ML-r2SCAN+rVV10 gives BN(0001) [P6₃/mmc] on a BaCu₂Se₂(100) [Pnma] substrate (remark: this method failed a lab check) a work of separation of 0.39 J/m².